CaAu<sub>5</sub>In (space group #119) / ML-DFT (r2SCAN) / bulk modulus 104 GPa
Pb (111) deposited on scheelite-type CaWO<sub>4</sub> (001) / ML-r²SCAN+rVV10 with HSE06 band edges / electron barrier 0.99 eV
amorphous In49Hf35Zr16 oxide / ML-r²SCAN+rVV10 (remark: a learned potential made the glass) / density 7.56 g/cm³
orthorhombic NaAlF<sub>4</sub> (010) on top of cubic Sc<sub>2</sub>O<sub>3</sub> (110) / ML-r²SCAN+rVV10 with HSE06 band edges / valence offset (film less substrate) -3.70 eV
cubic GeTe (111) on top of orthorhombic InPO<sub>4</sub> (010) / ML-r²SCAN+rVV10 with HSE06 band edges / valence offset (film less substrate) 3.65 eV
H<sub>16</sub>C<sub>14</sub>SCl<sub>4</sub>O<sub>5</sub> (space group #1) / ML-r²SCAN+rVV10 / energy of formation -0.30 eV per atom
(210) WTc<sub>2</sub>Be surface (space group #225) / ML-RPBE / adsorption energy of H by RPBE -0.65 eV
Pb3YbSn2S8 (space group P1) / ML-r²SCANh / electronic permittivity 7.55
Na<sub>4</sub>Mn<sub>2</sub>V<sub>4</sub>Ag<sub>3</sub>Se<sub>14</sub> (space group #51) / ML-DFT (r2SCAN) / shear modulus 18.6 GPa
Ac<sub>3</sub>Hf<sub>2</sub>Al<sub>2</sub>Ni<sub>2</sub>O<sub>15</sub> (space group #6) / ML-r²SCAN+U / bulk modulus 179 GPa
C12H10Br2CdN4S2 (space group C2/c) / ML-r²SCAN+rVV10 / bulk modulus 15.0 GPa
amorphous Al36Y35S26Ta3 oxide / ML-hybrid DFT (HSE06) (remark: a learned potential made the glass) / predicted gap with tail states 5.56 eV
AlBe/a-Al<sub>2</sub>O<sub>3</sub>, interfacial oxygen 2 nm⁻² / ML-DFT (r2SCAN) (remark: a learned potential made the glass) / unrelaxed work of separation 2.32 J/m²
(30-1) Mg<sub>2</sub>Ge<sub>2</sub>AsN<sub>3</sub> surface (space group #5) / ML-DFT (r2SCAN) / ionization potential 5.01 eV
InNbTeO<sub>5</sub>(TeO<sub>3</sub>) (space group #29) / ML-hybrid DFT (HSE06) / predicted band gap 3.72 eV
Mg<sub>3</sub>(BO<sub>3</sub>)(PO<sub>4</sub>) (space group #6) / ML-hybrid DFT (HSE06) / electronic permittivity 2.53
TiNbSbO<sub>6</sub> (space group #9) / ML-DFT (r2SCAN) / electronic permittivity by r2SCAN 5.73
C2H2BrN3Zn (space group P21/c), (001) surface / ML-DFT (r2SCAN) / surface energy 0.15 J/m²
ZrAu<sub>4</sub>Ag (space group #216), neutral Va<sub>Au</sub> center, Au-rich conditions / ML-r²SCAN+rVV10 / defect formation energy 0.71 eV
hexagonal NbN (10-10)/orthorhombic SrCaSn (001) interface / ML-r²SCAN+rVV10 (remark: this method failed a lab check) / work of separation 1.42 J/m²
Cd<sub>2</sub>Si<sub>2</sub>SbP<sub>3</sub> (space group #166), Al<sub>Si</sub> center / ML-DD-RSH-CAM (remark: further charges may be stable) / transition level above valence band (0/-1) 0.02 eV
(11-1) LaMo<sub>2</sub>(PO<sub>4</sub>)<sub>3</sub> surface (space group #15) / ML-DFT (r2SCAN) / adsorption energy of F by r2SCAN -1.64 eV
fcc Pt, dilute solid solution of cobalt / ML-DFT (r2SCAN) / heat of solution from its element -0.65 eV
YAg<sub>2</sub>BiSe<sub>4</sub> (space group #10), neutral Va<sub>Bi</sub> center, Bi-rich conditions / ML-r²SCAN+rVV10 / defect formation energy 1.97 eV
BeB2O4 (space group I-4) / ML-DFT (r2SCAN) / mean electron mass 0.66 electron masses
a-GeO<sub>2</sub>-SnO<sub>2</sub>-In<sub>2</sub>O<sub>3</sub> (41.1 mol% SnO<sub>2</sub> and 11.1 mol% In<sub>2</sub>O<sub>3</sub>, balance GeO<sub>2</sub>) / ML-r²SCAN+rVV10 (remark: a learned potential made the glass) / formation energy -1.72 eV/atom
Fr<sub>2</sub>AmO<sub>4</sub> (space group #139) / ML-DFT (r2SCAN) (remark: without LO-TO splitting) / top optical phonon 595 cm⁻¹
AgS2O6F2 (space group P-1) / ML-r²SCAN and r²SCAN+rVV10 / electronic permittivity 3.10
(110) CdSiSb<sub>2</sub> surface (space group #122) / ML-r²SCAN+rVV10 / ionization potential 4.91 eV
monolayer MoTe2 on ZrSiS / ML-r²SCAN+rVV10 with HSE06 band edges (remark: this method failed a lab check) / electron barrier 1.06 eV
Ru<sub>4</sub>Ir<sub>6</sub>Sb<sub>11</sub>Se<sub>9</sub> (space group #1) / ML-DFT (r2SCAN) / energy of formation -0.43 eV per atom
Sr<sub>2</sub>Pt<sub>4</sub>ZnAs<sub>3</sub> (space group #115) / ML-DFT (r2SCAN) / energy of formation -0.83 eV per atom